| Crystal | Symmetry | System | Functional | Result |
|---|---|---|---|---|
| Ba3PtO5 | P4/mbm, No. 127 | (310) slab | ML-r2SCAN meta-GGA | adsorption energy of F by r2SCAN -0.97 eV |
| ScAl3Co28Pd8 | P-3m1 | (01-12) surface | ML-r2SCAN meta-GGA | adsorption energy of CH3 by r2SCAN 0.23 eV |
| Al5Cr2In2TcPd16 | Fm-3m, No. 225 | (110) slab | ML-BEEF-vdW, on RPBE's structures | adsorption energy of H by BEEF-vdW -0.38 eV |
| Ti3AlMoPd | P4/mmm | (111) surface | ML-r2SCAN meta-GGA | adsorption energy of Cl by r2SCAN -2.69 eV |
| ZrNb15SnIrW9 | P3m1, No. 156 | (01-12) slab | an ML model of the study of adsorption in HSE06 (starting from r2SCAN's structures) | adsorption energy of H by HSE06 -1.22 eV |
| K9V5O5 | P4/n | (001) surface | ML-r2SCAN meta-GGA | adsorption energy of F by r2SCAN -2.42 eV |
| IrRhTe2 | P-3m1, No. 164 | (10-10) slab | an ML model of the study of adsorption in HSE06+D4 (starting from r2SCAN's structures) | adsorption energy of OH by HSE06+D4 0.75 eV |
| HfTaB4 | P6/mmm | (10-12) surface | an ML model of the study of adsorption in HSE06+D4 (starting from r2SCAN's structures) | adsorption energy of CO by HSE06+D4 -1.75 eV |
| TiMnRhPt | I-4m2, No. 119 | (001) slab | ML-RPBE | adsorption energy of H by RPBE -0.30 eV |
| Li4MnNi12H18Ir | Cm, No. 8 | (22-1) slab | an ML model of the study of adsorption in HSE06+D4 (starting from r2SCAN's structures) | adsorption energy of O by HSE06+D4 -0.11 eV |
| TiO2 | Pca21 | (210) surface | ML-RPBE | adsorption energy of O by RPBE 2.76 eV |
| FeMn7 | I4/mmm, No. 139 | (114) slab | ML-r2SCAN meta-GGA | adsorption energy of CO by r2SCAN -1.92 eV |
| CuThSi2 | Cmcm, No. 63 | (021) slab | ML-RPBE | adsorption energy of N by RPBE -1.01 eV |
| Al3P | P6_322, No. 182 | (11-21) slab | ML-RPBE | adsorption energy of N by RPBE -1.12 eV |
| BeGaAsTe | R3m, No. 160 | (10-11) slab | ML-r2SCAN meta-GGA | adsorption energy of CO by r2SCAN -0.79 eV |
| CsTa3MoSi8N16 | P-6m2, No. 187 | (0001) slab | ML-r2SCAN meta-GGA | adsorption energy of CO by r2SCAN -0.26 eV |
| MoS2 | P63/mmc | (0001) surface | ML-RPBE | adsorption energy of N by RPBE 2.97 eV |
| GdPdZn | P-62m, No. 189 | (30-32) slab | an ML model of the study of adsorption in HSE06+D4 (starting from r2SCAN's structures) | adsorption energy of OH by HSE06+D4 -1.99 eV |
| Cu3Ni3S8 | R-3m, No. 166 | (01-12) slab | an ML model of the study of adsorption in HSE06 (starting from r2SCAN+rVV10's structures) | adsorption energy of O by HSE06 1.88 eV |
| Sc3BO7 | C222_1, No. 20 | (011) slab | ML-r2SCAN meta-GGA | adsorption energy of CH3 by r2SCAN -0.17 eV |
| Mn3In3HfSbO12 | R3, No. 146 | (0001) slab | an ML model of the study of adsorption in HSE06+D4 (starting from r2SCAN's structures) | adsorption energy of H by HSE06+D4 0.09 eV |
| SrZn3Sn3 | R-3m | (10-11) surface | ML-r2SCAN meta-GGA | adsorption energy of CH3 by r2SCAN 0.50 eV |
| Mg2Rh5B2As | P4/mbm, No. 127 | (310) slab | ML-RPBE | adsorption energy of H by RPBE -0.55 eV |
| ZrPt | Pmma, No. 51 | (001) slab | ML-r2SCAN meta-GGA | adsorption energy of CO by r2SCAN -1.66 eV |
| Zr3NbN4 | Pm-3m, No. 221 | (110) slab | an ML model of the study of adsorption in HSE06 (starting from r2SCAN's structures) | adsorption energy of S by HSE06 -2.25 eV |
| Sr2Sn17 | R-3m | (0001) surface | ML-RPBE | adsorption energy of S by RPBE -0.51 eV |
| In4SnTe4 | I-43m | (100) surface | ML-RPBE | adsorption energy of H by RPBE 0.55 eV |
| ScNbN2 | R-3m, No. 166 | (10-14) slab | ML-RPBE | adsorption energy of H by RPBE 0.20 eV |
| Mg8Ti4In | I4/mmm | (100) surface | ML-r2SCAN meta-GGA | adsorption energy of H by r2SCAN -0.79 eV |
| AgCdAlS3 | C222_1, No. 20 | (011) slab | an ML model of the study of adsorption in HSE06 (starting from r2SCAN+rVV10's structures) | adsorption energy of S by HSE06 0.64 eV |
| Ni6AlGe | P4/mmm, No. 123 | (101) slab | ML-RPBE | adsorption energy of OH by RPBE -0.47 eV |
| Sr2InBiAs | P21/m | (001) surface | ML-r2SCAN meta-GGA | adsorption energy of OOH by r2SCAN 1.88 eV |